A fitted model's guesses for real and hypothetical materials:

- Li4In3BiSe8 [R-3m]: ML-r2SCAN shifted to the HSE06 gap Δn(λ → ∞) 0.101